Machine-learning estimates, not calculations

* hexagonal MoTe2(0001) grown on cubic ZnRh2O4(111): ML-predicted r²SCAN+rVV10 ideal work of separation 1.05 J m-2
* hexagonal Pm(0001) grown on cubic PbSe(111): ML-predicted r²SCAN+rVV10 (remark: this method failed a lab check: work of separation) ideal work of separation 1.92 J m-2
* cubic RbH(100) grown on tetragonal FeGa3(001): ML-predicted r²SCAN+rVV10 ideal work of separation 1.07 J m-2
* cubic Fe3Al(110) grown on cubic DyH2(110): ML-predicted r²SCAN+rVV10 ideal work of separation 2.07 J m-2